A fitted model's guesses (not simulated directly):

formula & symmetry & functional & remark & maximum zone-center phonon frequency (no LO-TO splitting) [1/cm] \\
\hline
SrZn6Ge4PbO14 & P-1 & ML-r2SCAN meta-GGA & without LO-TO splitting & 836 \\